Machine-learning estimates (not first-principles results):

MoZrBN (010) surface [Cmcm]
functional: ML-r2SCAN meta-GGA
electron work function: 2.46 eV

potassium metaantimonate/BiGaO₃ on a (001) KNbO₃ substrate
functional: an ML model of a dielectric-dependent hybrid+SOC
remark: this method failed a lab check
conduction-band edge of the second layer above that of the first layer: 2.91 eV

glassy Se-Sb-Ge (23 at.% Sb and 10 at.% Ge, balance Se)
functional: ML-r²SCAN+D3
remark: a learned potential made the glass
formation energy per atom: -0.15 eV/atom

Mo, isolated Ge impurity
functional: ML-r2SCAN meta-GGA
impurity solution energy relative to its pure element: -0.04 eV

Os₈SeSO₁₄ [C2/m]
functional: ML-r2SCAN meta-GGA
predicted energy gap: 0.00 eV

F₆MnCl₁₀ [P1̄]
functional: ML-r²SCAN+rVV10 and HSE06
ε∞: 3.85

Na2PdF4 [P21/c], (100) surface, from the bulk band edges
functional: ML-HSE06 hybrid DFT
E_vac − E_VBM: 6.13 eV

NbVGeTe6 [C2/m]
functional: ML-r²SCAN+rVV10
plasma frequency: 1.70 eV